Machine-learning estimates, not calculations

| Compound | Functional | Remark | Result |
|---|---|---|---|
| hexagonal Pd₂Ge (10-10) grown on orthorhombic Cs₂P₃ (001) | ML-predicted r2SCAN+rVV10 | this method failed a lab check: work of separation | work of interfacial separation 0.6 J/m2 |
| P63/mmc Zn(0001) on P-4m2 Si3Ge(110) [diamond structure (100)] | ML-predicted r2SCAN+rVV10 | this method failed a lab check: work of separation | work of interfacial separation 1.7 J/m2 |
| cubic SiC₂N₄ (110) grown on tetragonal MnF₂ (100) | ML-predicted r2SCAN+rVV10 | - | work of interfacial separation 0.5 J/m2 |
| cubic ZnSe (100) grown on cubic PbS (100) | ML-predicted r2SCAN+rVV10 | - | work of interfacial separation 0.5 J/m2 |
| hexagonal PdTe (10-10) grown on orthorhombic ScAlO₃ (100) | ML-predicted r2SCAN+rVV10 | this method failed a lab check: work of separation | work of interfacial separation 0.5 J/m2 |
| cubic Lu₂Ti₂O₇ (100) grown on hexagonal CdS (11-20) | ML-predicted r2SCAN+rVV10 | - | work of interfacial separation 0.8 J/m2 |
| cubic Cu (110) grown on cubic BeS (100) | ML-predicted r2SCAN+rVV10 | this method failed a lab check: work of separation | work of interfacial separation 1.5 J/m2 |
| TiAl(101) on WSi2(001) (molybdenum disilicide structure) | ML-predicted r2SCAN+rVV10 | this method has passed no lab check, and failed one on pairs that react | work of separation (WoS) 3.6 J/m2 |
| orthorhombic ZrGe₂ (010) grown on cubic MgIn₂S₄ (100) | ML-predicted r2SCAN+rVV10 | this method failed a lab check: work of separation | work of interfacial separation 1.4 J/m2 |
| tetragonal IrO₂ (100) grown on orthorhombic YScO₃ (001) | ML-predicted r2SCAN+rVV10 | this method failed a lab check: work of separation | work of interfacial separation 3.6 J/m2 |
| orthorhombic BaPd (111) grown on cubic RbF (100) | ML-predicted r2SCAN+rVV10 | this method failed a lab check: work of separation | work of interfacial separation 0.4 J/m2 |
| cubic TmTl (111) grown on trigonal HfTe₂ (0001) | ML-predicted r2SCAN+rVV10 | - | work of interfacial separation 1.3 J/m2 |
| tetragonal SnO₂ (101) grown on cubic CoAl₂O₄ (111) | ML-predicted r2SCAN+rVV10 | - | work of interfacial separation 2.2 J/m2 |
| cubic HoS (100) grown on orthorhombic Cu₂MgSiS₄ (010) | ML-predicted r2SCAN+rVV10 | this method failed a lab check: work of separation | work of interfacial separation 0.8 J/m2 |
| orthorhombic TaNi₃ (010) grown on rhombohedral RbTbSe₂ (0001) | ML-predicted r2SCAN+rVV10 | this method failed a lab check: work of separation | work of interfacial separation 0.6 J/m2 |
| hexagonal Ti₃Al (0001) grown on cubic SrF₂ (110) | ML-predicted r2SCAN+rVV10 | this method failed a lab check: work of separation | work of interfacial separation 0.7 J/m2 |